All results below come from a machine-learned surrogate that estimates what the named method would give; none is a calculation or measurement. Some random noise has been added.

What does ML-predicted r2SCAN+rVV10 give for the relaxed work of adhesion of the Sb(0001)/W₂B(101) junction incorporating fluorine impurities at 1.2e15 cm⁻² (remark: this method has passed no lab check, and failed one on pairs that react)? about 0.38 J m-2.
Turning to the Pb(111)/Pb-terminated PbTiO₃(100) boundary decorated with 4.9 atoms/nm² of oxygen (remark: this method failed a lab check: a work of adhesion's change between two substrates), the ML-predicted r2SCAN+rVV10 relaxed work of separation (cost per unit area of detaching the film, with the impurity on the more favourable face) amounts to 0.6 J m-2.
The relaxed adhesion energy (work per area to split the interface, minimized over which surface keeps the impurity) obtained with ML-predicted r2SCAN+rVV10 for an interface holding 3.8e14 atoms/cm² of boron between Al₃Sc(111) and HfSi(210) (remark: this method has passed no lab check, and failed one on pairs that react) is 3.03 J m-2.
According to ML-predicted DFT-r2SCAN, the work of separation (relaxed separated slabs minus the joined interface, per unit area, with the impurity on its preferred side) for Ru(0001) deposited over 2.3 atoms of nitrogen per square nanometre on MgO(001) (remark: not checked against measurements) equals 0.5 J m-2.
Q: What is the ML-predicted DFT-r2SCAN film-substrate work of separation (including relaxation, with the impurity remaining on the surface where it is more stable) for a film of TiN(001) on Ti-terminated Ti₃AlC₂(0001) with aluminum at 11.3 atoms per nm² at the interface (remark: not checked against measurements)? A: about 1.4 J m-2.
System: the Al(111)/Hf-terminated HfB₂(0001) boundary decorated with oxygen at 10.1 atoms per nm² (remark: this method has passed no lab check, and failed one on pairs that react); functional: ML-predicted r2SCAN+rVV10; relaxed work of separation: 0.9 J m-2.
The ML-predicted r2SCAN+rVV10 functional places the relaxed separation work for a layer of Ag(111) on a substrate of Ni₂Si(210) with 2.4e14 atoms/cm² of nitrogen sandwiched between them (remark: this method has passed no lab check, and failed one on pairs that react) at about 1.98 J m-2.
The predicted work of separation for the In(101)/ScPO₄(100) junction incorporating 6.1 atoms/nm² of oxygen (remark: this method failed a lab check: a work of adhesion's change between two substrates), using ML-predicted r2SCAN+rVV10, is 0.6 J m-2.
